Estimates from a network trained on simulations for possibly hypothetical materials.

## La<sub>2</sub>LiGaS<sub>5</sub> in Cmc2<sub>1</sub>, scandium atom occupying a lanthanum lattice site (ScLa), at the allowed chemical potentials that minimize its formation energy
ML-r2SCAN+rVV10 with HSE06 band edges results
remark: further charges may be stable
defect formation energy ΔH<sub>D</sub>,q (q = -1, E<sub>F</sub> = E<sub>V</sub>): 3.67 eV